Estimates for ideal, clean interfaces

With ML-predicted r2SCAN+rVV10, we obtain for the RbLuS$_{2}$(0001) [R$\bar{3}$m]/AlAs(110) [F$\bar{4}$3m] interface a work of separation W$_{sep}$ of 0.22 J m-2.
Calculations on the TiAl(101) [P4/mmm]/InF$_{3}$(01$\bar{1}$2) [R$\bar{3}$c] interface with ML-predicted r2SCAN+rVV10 (remark: this method failed a lab check: work of separation) yield a work of separation W$_{sep}$ of 2.02 J m-2.